| crystal | space group | method | ħω of the lowest plasmon [eV] |
|---|---|---|---|
| ZnPt5Ir2 | Immm | ML-DFT-r2SCAN | 23.4 |
| PrLaSb2 | P4/nmm | ML-DFT-r2SCAN | 12.9 |
| Er3Sc3Ga8 | Immm | ML-DFT-r2SCAN | 14.2 |
| Ca<sub>12</sub>Zn<sub>6</sub>Ag intermetallic | No. 204 | ML-DFT-r2SCAN | 9.7 |